Estimated by a model fitted to DFT

When orthorhombic ZrSi<sub>2</sub>(010) on top of cubic ThSe(100) is calculated with ML-predicted r2SCAN+rVV10, the work of separation is 2.28 J/m².
When cubic BaMoO<sub>3</sub>(100) on top of rhombohedral Ni<sub>3</sub>Se<sub>2</sub>(01-12) is calculated with ML-predicted r2SCAN+rVV10, the work of separation is 0.98 J/m².
When Fm-3m Co2MnGa(110) on Pm-3m CsPbF3(110) is calculated with ML-predicted r2SCAN+rVV10 (remark: this method failed a lab check: work of separation), the work of separation is 0.93 J/m².
When Fm-3m Cu(100) on Fm-3m Ag(100) is calculated with ML-predicted r2SCAN+rVV10, the work of separation is 2.7 J/m².
When cubic ScAl<sub>3</sub>(111) on top of cubic TiN(100) is calculated with ML-predicted r2SCAN+rVV10, the work of separation is 1.64 J/m².
We ran ML-predicted r2SCAN+rVV10 on cubic Mo(100) on top of hexagonal Na<sub>3</sub>As(0001) (remark: this method failed a lab check: work of separation) and found that its work of separation is 1.65 J/m².
When Ca(001)/Si<sub>3</sub>N<sub>4</sub>(0001) (β-silicon nitride type) is calculated with ML-predicted r2SCAN+rVV10 (remark: this method failed its lab check), the work of separation is 2.24 J/m².
When tetragonal Nb<sub>3</sub>Si(100) on top of cubic ZrB<sub>12</sub>(100) is calculated with ML-predicted r2SCAN+rVV10, the work of separation is 4.35 J/m².